Estimates, from a fitted model

For each compound: ML-estimated thermal conductivity [W/(m K)]; ML-estimated bulk modulus B [gigapascals]; ML-estimated Debye temperature [kelvins]; ML-estimated linear thermal expansion coefficient [ppm/°C]
Fe₃N₀.₀₁C₀.₉₉, 13.0 174 437 4.6
Nd₀.₉₅Pr₀.₀₅CoO₂.₉₈₅, 3.96 174 474 10.1
HgTe₀.₉S₀.₁, 0.71 46.6 135 6.9
YAuP₂, 14.3 104 281 12.5
BiPdTm, 2.65 95 207 11.4
Sr₃Zn₉Sb₈, 1.68 48.0 213 16.3
HfMnSnSe₄, 0.90 44.9 199 11.9
AgV2S4, 1.21 91 268 11.3
BaMg₂N₂, 4.45 82 447 11.4
cubic YGaPd (F4̄3m), 14.8 98 240 14.0
Ce₀.₈₄Gd₀.₁₆, 7.1 21.7 136 8.1
Sn4Se9, 5.1 32.1 181 12.0
KLu(WS4)2, 1.68 24.4 175 16.8
Fe₄P₃, 5.6 154 534 12.7
ISbSe₂, 0.85 19.5 142 26.2
YZnSO, 3.29 91 337 11.8